Calculated results with some random noise added

| formula | case | functional | E_bind (energy released on pairing) for E_F at midgap [eV] |
|---|---|---|---|
| AlN | Ti-Be pair (Ti_Al–Be_Al) | approximate HSE06 | 0.87 |